Machine-learning estimates for materials that may not exist (not first-principles results).

ML-r²SCAN+rVV10 gives CsCuCl2 in R-3m a hole mass of 11.8 m_e.
ML-DFT-r2SCAN predicts that As2 La1 Rb3 Se8 in #164 has a hole mass of 1.29 m_e.
ML-r²SCAN+rVV10 gives NaCsTcBr6 in P-31c a hole mass of 11.4 m_e.
ML-DFT-r2SCAN gives Cs4 Pb1 Sn1 Zn2 in #38 a hole mass of 1.22 m_e.